Estimates, from a fitted model

ML-estimated band gap [eV]:
Cd₂.₇Ru₀.₃As₂ | 0.38
Te₂SbSe₂I₃ | 1.22
Li₂AgBiCl₆ | 2.96
NaYBeO₃ | 5.77
AlCd₄O₈ | 2.85
Ge₀.₇TePb₀.₃ | 0.51
Lu₀.₁₉Y₀.₈₁VSe₂O₈ | 2.65
YNbCu2O6 | 2.30